Estimates for ideal, clean interfaces

Task: estimate the surrogate r2SCAN+rVV10 result for R-3m AgScO2(0001) on Pnma SrZnO2(001).
Answer: ideal work of separation 1.4 J/m²

Task: estimate the surrogate r2SCAN+rVV10 result for a film of Ni(100) on PtSb(10$\bar{1}$1).
Answer: ideal work of separation 3.1 J/m²

Task: estimate the surrogate r2SCAN+rVV10 result for Fm-3m HoTe(100) on Fm-3m Ag(111).
Answer: ideal work of separation 1.3 J/m²

Task: estimate the surrogate r2SCAN+rVV10 result for P-6m2 WC(10-10) on Pnnm FeP2(001) (remark: this method failed a lab check: work of separation).
Answer: ideal work of separation 3.5 J/m²

Task: estimate the surrogate r2SCAN+rVV10 result for a film of In(101) on HfTe$_2$(0001).
Answer: ideal work of separation 0.5 J/m²

Q: What does surrogate r2SCAN+rVV10 give for a film of rhombohedral MoS$_2$(0001) on B$_6$As(01$\bar{1}$2)?
A: The ideal work of separation is 1.1 J/m².

Task: estimate the surrogate r2SCAN+rVV10 result for a film of SrCN$_2$(01$\bar{1}$2) on AlGaAs$_2$(001) [zincblende (100)].
Answer: ideal work of separation 0.8 J/m²

Task: estimate the surrogate r2SCAN+rVV10 result for Pd(001) on V-ended V3Si(001) (A15 structure) (remark: this method has passed no lab check, and failed one on pairs that react).
Answer: ideal work of separation 5 J/m²

Q: What does surrogate r2SCAN+rVV10 give for a film of TaB(010) on LaRh(010)?
A: The ideal work of separation is 3.1 J/m².

Task: estimate the surrogate r2SCAN+rVV10 result for a film of Li$_3$Sb(111) on Li$_3$N(10$\bar{1}$0).
Answer: ideal work of separation 0.8 J/m²

Q: What does surrogate r2SCAN+rVV10 give for Pnnm FeAs2(001) on Pnma Ca2GeO4(010)?
A: The ideal work of separation is 1.2 J/m².

Task: estimate the surrogate r2SCAN+rVV10 result for a film of Be(10$\bar{1}$1) on IrGe(011).
Answer: ideal work of separation 2.9 J/m²

Task: estimate the surrogate r2SCAN+rVV10 result for a film of tetragonal PbTiO$_3$(210) on cubic CuI(110).
Answer: ideal work of separation 0.5 J/m²

Task: estimate the surrogate r2SCAN+rVV10 result for a film of TiW(110) [bcc (110)] on SrS$_2$(001) (remark: this method failed a lab check: work of separation).
Answer: ideal work of separation 3.6 J/m²

Q: What does surrogate r2SCAN+rVV10 give for a film of CuAu$_3$(100) on ScSb(100)?
A: The ideal work of separation is 2.1 J/m².

Q: What does surrogate r2SCAN+rVV10 give for a film of CoGe(110) on MoB$_2$(10$\bar{1}$4)?
A: The ideal work of separation is 3.4 J/m².

Q: What does surrogate r2SCAN+rVV10 give for Im-3m Ta(110) on P4mm PbTiO3(100) (remark: this method failed a lab check: work of separation)?
A: The ideal work of separation is 2.6 J/m².

Task: estimate the surrogate r2SCAN+rVV10 result for a Pb(111)/MoN(10$\bar{1}$1) stack (remark: this method has passed no lab check, and failed one on pairs that react).
Answer: ideal work of separation 1.7 J/m²

Q: What does surrogate r2SCAN+rVV10 give for a film of Hf$_5$Te$_4$(110) on YB$_2$(11$\bar{2}$0)?
A: The ideal work of separation is 1.7 J/m².

Task: estimate the surrogate r2SCAN+rVV10 result for a film of CaSe(100) on PrOBr(001).
Answer: ideal work of separation 0.5 J/m²

Task: estimate the surrogate r2SCAN+rVV10 result for a film of Ag$_2$O(110) on Ag$_2$BaSnS$_4$(001).
Answer: ideal work of separation 1 J/m²

Q: What does surrogate r2SCAN+rVV10 give for a film of TeO$_2$(101) on RbSmSe$_2$(10$\bar{1}$4)?
A: The ideal work of separation is 0.7 J/m².

Q: What does surrogate r2SCAN+rVV10 give for Cmcm ZrGe2(010) on P-6m2 MoC(10-10)?
A: The ideal work of separation is 3.6 J/m².

Q: What does surrogate r2SCAN+rVV10 give for a film of CuInTe$_2$(110) on polar orthorhombic ZrO$_2$(110)?
A: The ideal work of separation is 0.6 J/m².